Estimates for ideal, clean interfaces

| Compound | Method | Remark | Ideal work of separation [J m-2] |
|---|---|---|---|
| Sc(0001) on NbN(001) (rock salt structure) | ML-r2SCAN+rVV10 | this method has passed no lab check, and failed one on pairs that react | 3.19 |
| Fm-3m Th(100) on Fd-3m LaRh2(110) | ML-r2SCAN+rVV10 | - | 3.66 |
| SrMnO3(100)/ZnAl2Se4(100) stack | ML-r2SCAN+rVV10 | - | 0.68 |
| Fe3O4(110)/NiSb2(110) stack | ML-r2SCAN+rVV10 | - | 1.42 |
| Bi2Te3(0001)/CaWO4(001) stack | ML-r2SCAN+rVV10 | - | 0.25 |
| Pnma GdAlO3(100) on R-3m CdCN2(01-12) | ML-r2SCAN+rVV10 | - | 1.23 |
| Al3Sc(111) on Ta2B(101) (CuAl2 structure) | ML-r2SCAN+rVV10 | this method has passed no lab check, and failed one on pairs that react | 3.73 |
| NiAl(110)/CdSnAs2(100) stack | ML-r2SCAN+rVV10 | this method failed a lab check: work of separation | 1.46 |
| PtCoO2(11−20) with a Hf(0001) overlayer | ML-r2SCAN+rVV10 | this method has passed no lab check, and failed one on pairs that react | 4.8 |
| Im-3m V(110) on Cmcm TaB(001) | ML-r2SCAN+rVV10 | - | 5.24 |
| TiSe(10-10)/HfGe2(001) stack | ML-r2SCAN+rVV10 | - | 1.26 |
| Tb2O2Te(102)/BaO2(001) stack | ML-r2SCAN+rVV10 | - | 0.93 |
| ZrNi3(10-10)/BeO(10-10) stack | ML-r2SCAN+rVV10 | this method failed a lab check: work of separation | 2.03 |
| HfS2(0001)/Sc2S3(001) stack | ML-r2SCAN+rVV10 | - | 0.37 |
| CuBSe2(101)/CaF2(110) stack | ML-r2SCAN+rVV10 | - | 0.47 |
| CaCO3(10−14) with a Zn(0001) overlayer | ML-r2SCAN+rVV10 | this method failed a lab check: a work of adhesion's change between two substrates | 0.41 |
| Nb(110)/FeNi3(100) stack | ML-r2SCAN+rVV10 | - | 5.14 |
| Im-3m W(110) on P21/c ZnAs2(100) | ML-r2SCAN+rVV10 | this method failed a lab check: work of separation | 2.07 |
| SmRh(111)/Nb5Ge3(110) stack | ML-r2SCAN+rVV10 | - | 3.76 |
| K2PtCl6(111)/CrGeTe3(0001) stack | ML-r2SCAN+rVV10 | - | 0.3 |
| Si2N2O(010)/PbCl2(001) stack | ML-r2SCAN+rVV10 | - | 0.57 |
| P42/mnm Ti2N(210) on Fm-3m Yb(110) | ML-r2SCAN+rVV10 | - | 1.7 |
| α-silicon nitride-type Si3N4(0001) with a Re(0001) overlayer | ML-r2SCAN+rVV10 | this method failed its lab check | 2.57 |
| CuMnAs(100)/VRh3(100) stack | ML-r2SCAN+rVV10 | - | 3.82 |
| Ta2Si(211)/Cu(100) stack | ML-r2SCAN+rVV10 | - | 3.87 |
| P-3m1 Ti2O(0001) on F-43m GaSb(111)A | ML-r2SCAN+rVV10 | this method failed a lab check: work of separation | 2.73 |
| MoB2(01−12) with a Sn(100) overlayer | ML-r2SCAN+rVV10 | this method has passed no lab check, and failed one on pairs that react | 2.23 |
| Fm-3m YB12(100) on Pm-3m VIr3(100) | ML-r2SCAN+rVV10 | - | 6.45 |
| Ru5Si3(100)/V(110) stack | ML-r2SCAN+rVV10 | - | 5.64 |
| Pm-3m RuAl(110) on P-31m PbSb2O6(10-11) | ML-r2SCAN+rVV10 | this method failed a lab check: work of separation | 2.21 |
| TaB2(10-11)/LiH(100) stack | ML-r2SCAN+rVV10 | this method failed a lab check: work of separation | 1.36 |
| Os(10-10)/NbAs(001) stack | ML-r2SCAN+rVV10 | - | 5.41 |